Approximate values from a learned model for known or invented materials (not simulated directly).

Cu3GaHf2Se6 in C2, #5, copper-on-gallium antisite defect; ML-r2SCAN with HSE06 band edges (remark: further charges may be stable); transition level below conduction band (0/-1) 0.43 eV
YAl3N4 in Cm, #8, magnesium-for-yttrium substitution; ML-DD-RSH-CAM (remark: further charges may be stable); transition level below conduction band (0/-1) 2.66 eV